Values estimated by a neural network for possibly hypothetical materials.

ML-r2SCAN gives monoclinic W₂₃Rh₄₈Si in C2/m an elastic constant (C11) of 503 GPa. ML-r2SCAN gives trigonal SiZrGe₂ in P3̄m1 an elastic constant (C11) of 172 GPa.